These calculated values have been blurred a little, so none is exact.

Our approximate r2SCAN estimate of the monovacancy formation energy for vanadium migration by the vacancy mechanism in Al (Fm-3m, fcc, on Al's site, paired with a vacancy of Al) is about 0.69 eV.
Our approximate r2SCAN estimate of the monovacancy formation energy for vacancy-assisted diffusion of substitutional niobium on silver sites in elemental silver is about 0.8 eV.
Note on vacancy-assisted diffusion of substitutional copper on aluminum sites in aluminum: monovacancy formation energy with approximate r2SCAN is about 0.47 eV.
Entry for Pt migration by the vacancy mechanism in Nb (Im-3m, bcc, on Nb's site, paired with a vacancy of Nb): approximate r2SCAN monovacancy formation energy = 2.79 eV.
What does approximate r2SCAN give for the monovacancy formation energy of vacancy-assisted diffusion of substitutional zinc on iridium sites in iridium? 1.71 eV.
Property: monovacancy formation energy; system: vacancy-assisted diffusion of substitutional aluminum on iridium sites in iridium; approximate r2SCAN value: about 1.52 eV.
At the approximate r2SCAN level, the monovacancy formation energy for vacancy-assisted diffusion of substitutional chromium on copper sites in copper is about 1.06 eV.
System: Pd migration by the vacancy mechanism in Nb (Im-3m, bcc, on Nb's site, paired with a vacancy of Nb); functional: approximate r2SCAN; monovacancy formation energy: about 3.0 eV.
The approximate r2SCAN number for the monovacancy formation energy of In migration by the vacancy mechanism in Ag (Fm-3m, fcc, on Ag's site, paired with a vacancy of Ag) is 0.90 eV.
For reference, the approximate r2SCAN monovacancy formation energy for vacancy-assisted diffusion of substitutional zirconium on platinum sites in platinum is about 0.45 eV.
The approximate r2SCAN functional places the monovacancy formation energy for vacancy-assisted diffusion of substitutional silicon on tantalum sites in bcc tantalum metal at about 3.0 eV.
Approximate r2SCAN monovacancy formation energy for vacancy-assisted diffusion of substitutional tin on niobium sites in niobium metal: 3.14 eV.
As for Ru migration by the vacancy mechanism in Cu (Fm-3m, fcc, on Cu's site, paired with a vacancy of Cu), the monovacancy formation energy with approximate r2SCAN comes out at 0.76 eV.
